Estimated by a model fitted to DFT

HfO2 [Pca21], Al on Hf's site next to Sr on Hf's site by estimated HSE06 (remark: shallow levels aren't counted) => transition level above valence band (-1/-3) 1.87 eV
monoclinic gallium oxide, cobalt–aluminum complex (Co(i)–Al(Ga)) by ML-estimated HSE06 (remark: shallow levels aren't counted) => transition level above valence band (+2/+1) 2.54 eV
diamond cubic silicon [Fd-3m, cubic], germanium–fluorine complex (Ge(Si)–F(Si)) by ML-HSE06 (remark: shallow levels aren't counted) => transition level above valence band (+2/+1) 0.25 eV
α-quartz silica [P3_221, trigonal], zirconium–antimony complex (Zr(Si)–Sb(Si)) by ML-estimated HSE06 (remark: shallow levels aren't counted) => transition level above valence band (+1/-1) 4.53 eV
alpha-alumina, copper–tungsten complex (Cu(i)–W(Al)) by estimated HSE06 (remark: shallow levels aren't counted) => transition level above valence band (-1/-2) 7.31 eV
3C-silicon carbide, beryllium–aluminum complex (Be(C)–Al(C)) by ML-estimated HSE06 (remark: shallow levels aren't counted) => transition level above valence band (+2/+1) 0.07 eV